Machine-learning estimates, not calculations

When C on Si's site next to Ti on C's site in 3C-SiC is calculated with ML-estimated HSE06, the stabilization energy of the pair in C_Si(0) + Ti_C(+2) → C_Si–Ti_C(+2) is 2.18 eV.

We ran ML-predicted HSE06 on Al substituting for Hf directly beside the Cd_Hf substitutional defect in monoclinic HfO2 (remark: shallow levels aren't counted) and found that its -1/-3 transition level relative to the CBM (downward) is 3.91 eV.

When a F_O substitution paired with Li in place of one Zr atom in m-ZrO2 is calculated with estimated HSE06, the binding energy (Fermi level at mid-gap) is 1.25 eV.

We ran ML-predicted HSE06 on Fe on Al's site next to interstitial H in α-Al2O3 (remark: shallow levels aren't counted) and found that its +1/0 level relative to the VBM is 3.22 eV.

When W on Hf's site next to a vacancy of O in Hf0.5Zr0.5O2 in hafnia's polar orthorhombic form, with Hf and Zr in alternate (001) planes is calculated with ML-predicted HSE06 (remark: shallow levels aren't counted), the transition level above valence band (+2/+1) is 3.49 eV.

When Na on the Si site paired with interstitial O in α-quartz SiO2 (P3221) is calculated with surrogate HSE06, the binding energy (positive if they attract) (Na_Si(0) + O_i(0) → Na_Si–O_i(0)) is 3.17 eV.

When an extra, interstitial K atom next to a N_i interstitial in wurtzite GaN is calculated with ML-predicted HSE06, the binding energy associated with K_i(+1) + N_i(0) → K_i–N_i(+1) is 0.45 eV.

When the 1NN complex of a single Na interstitial with Cl occupying one Si site in silicon is calculated with ML-estimated HSE06, the binding energy (attraction positive) for Cl_Si(0) + Na_i(+1) + e⁻ → Cl_Si–Na_i(0) is 1.02 eV.

We ran ML-HSE06 on the Ca_Ga-W_Ga complex in β-Ga2O3 (remark: shallow levels aren't counted) and found that its transition level for 0/-1 relative to the VBM is 3.97 eV.